Machine-learning estimates, not calculations

With estimated r2SCAN+rVV10, we obtain for P4/mmm FePd(101) on F-43m NiMnSb(110) an ideal work of separation of 2.82 J m-2.
Calculations on Mg(101̄0)/YH₂(111) with estimated r2SCAN+rVV10 yield an ideal work of separation of 1.22 J m-2.
With estimated r2SCAN+rVV10, we obtain for rhombohedral CuAlO₂(011̄2)/CdGeAs₂(100) an ideal work of separation of 0.66 J m-2.
With estimated r2SCAN+rVV10, we obtain for ZrC(100)/BaO₂(001) (remark: this method failed a lab check: work of separation) an ideal work of separation of 1.02 J m-2.